Crystal & Space group & Method & Estimated energy band gap [eV] \\
\hline
CoNiRhS₄ & Imma, no. 74 & ML-r2SCAN & 0.00 \\